Values estimated by a neural network (not calculations)

When Cu(111) bonded to C54-type TiSi$_2$(001) is calculated with ML-r²SCAN+rVV10 (remark: this method failed a lab check), the work of separation is 3.19 J/m². When TiN(001) on KMgF3(110) (cubic perovskite structure) is calculated with ML-r²SCAN+rVV10 (remark: this method failed a lab check), the work of separation is 0.63 J/m². When Fe(110) bonded to YAlO$_3$(100) is calculated with ML-r²SCAN+rVV10 (remark: this method failed a lab check), the work of separation is 1.74 J/m². When Ca(001) bonded to Sr-terminated SrVO$_3$(001) is calculated with ML-r²SCAN+rVV10 (remark: this method failed a lab check), the work of separation is 1.28 J/m². We ran ML-r²SCAN+rVV10 on Pb(001) bonded to graphite-type C(0001) (remark: this method failed a lab check) and found that its work of separation is 0.34 J/m². When Ga(010) bonded to Y$_2$Si$_2$O$_7$(111) is calculated with ML-r²SCAN+rVV10 (remark: this method failed a lab check), the work of separation is 0.71 J/m². When Sb(0001) bonded to C-terminated Ti$_3$AlC(111) is calculated with ML-r²SCAN+rVV10 (remark: this method failed a lab check), the work of separation is 1.42 J/m². We ran ML-r²SCAN+rVV10 on Rh(001) bonded to WC-terminated W$_2$C(110) (remark: this method failed a lab check) and found that its work of separation is 5.12 J/m². We ran ML-r²SCAN+rVV10 on Au(111) on MoSi-ended Mo3Si(001) (A15 structure) (remark: this method failed a lab check) and found that its work of separation is 2.98 J/m². When AgMg(110) bonded to LaGaO$_3$(120) is calculated with ML-r²SCAN+rVV10 (remark: this method failed a lab check), the work of separation is 1.34 J/m². When Os(0001) on W5Si3(101) (W5Si3 structure) is calculated with ML-r²SCAN+rVV10 (remark: this method failed a lab check), the work of separation is 5.05 J/m². When Ni(001) bonded to Ta-terminated Ta$_2$N(0001) is calculated with ML-r²SCAN+rVV10 (remark: this method failed a lab check), the work of separation is 5.91 J/m². When NiAl(110) on Nb2C(01−11) (anti-CdI2 structure) is calculated with ML-r²SCAN+rVV10 (remark: this method failed a lab check), the work of separation is 3.27 J/m². When CuPd(110) bonded to NiSi(011) is calculated with ML-r²SCAN+rVV10 (remark: this method failed a lab check), the work of separation is 3.50 J/m². We ran ML-r²SCAN+rVV10 on Cd(0001) on ZrO2(−111) (baddeleyite structure) (remark: this method failed a lab check) and found that its work of separation is 0.54 J/m². We ran ML-r²SCAN+rVV10 on Cr(110) on PdSi(011) (MnP structure) (remark: this method failed a lab check) and found that its work of separation is 3.46 J/m².